# Learned estimates of DFT results for possibly hypothetical materials (not first-principles results)

* Ba4Mg3Ga (space group P4/mmm): ML-r2SCAN meta-GGA longitudinal acoustic velocity 3.07 km s⁻¹
* triclinic Cs3Li3La2Y4O12 (space group P1): ML-r2SCAN with spin–orbit coupling conduction-band spin splitting 0.0 meV
* trigonal Mg15S4Se11 (space group P-3m1): ML-DD-r2SCANH with spin-orbit coupling offset of the lowest direct gap above the band gap computed with DD-r²SCANH 0.379 eV
* Li2O(110) (antifluorite type) with a W(110) overlayer: ML-r2SCAN+rVV10 interface distance d_int 2.25 Å
* orthorhombic K2ZnSnSe4 (space group Pmn2_1): ML-r2SCAN meta-GGA electron polaron effective mass 0.371 m0
* tetragonal RuTaO4 (space group I4_1md): ML-r2SCAN meta-GGA energy gain of the FM state over the most stable alternative spin configuration 4 meV per magnetic atom
* monoclinic Pd3GeBa7 (space group P2_1/m): ML-r2SCAN meta-GGA B/G 2.41
* orthorhombic Ti2MnFeRuCu (space group Pmm2): ML-r2SCAN meta-GGA largest atom-resolved magnetic moment 3.35 Bohr magnetons